Surrogate-model predictions

[ML-r²SCAN] Ac₂NdTa₃O₁₂ (P2₁/c): mean linear thermal expansion at 300 K = 7.2 ppm/K
[ML-r2SCAN, quasi-harmonic to first order] W₄Ta₂C₅ (C2/m): mean linear thermal expansion at 300 K by r2SCAN = 5.2 10⁻⁶/K